Compound & Theory & Remark & Work of separation W_sep [J/m²] \\
\hline
Pm-3m RuAl(100) on I-42m Cu2CdGeSe4(001) & ML-r²SCAN+rVV10 & this method failed a lab check & 3.0 \\
Pa-3 RuTe2(100) on Fm-3m PbS(100) & ML-r²SCAN+rVV10 & this method failed a lab check & 0.6 \\
Fd-3m C(111) on P63mc InN(11-20) & ML-r²SCAN+rVV10 & this method failed a lab check & 3.2 \\
AlSb(100) with a TaSe3(001) overlayer, coincidence cell 2 & ML-r²SCAN+rVV10 & this method failed a lab check & 0.7 \\